an ML model of a dielectric-dependent hybrid + spin-orbit coupling gives the NaTaxSb1−xO3 (x = 0.5)–CaSnO3 heterointerface, (001) orientation, at the in-plane lattice constant of SrSn0.75Ti0.25O3 (remark: this method failed a lab check) a conduction band offset ΔEc (positive if lower in the first layer) of -0.42 eV.
an ML model of a dielectric-dependent hybrid + spin-orbit coupling predicts that the SrSnO3–BaxPb1−xSnO3 (x = 0.5) heterointerface, (001) orientation, at the in-plane lattice constant of LaScO3 (remark: this method failed a lab check) has a conduction band offset ΔEc (positive if lower in the first layer) of -0.51 eV.